{"compound": "I41md NbAs(001) on Pm-3m YZn(110)", "method": "ML-r²SCAN+rVV10", "contact potential difference Φ(NbAs) − Φ(YZn) [eV]": 0.41}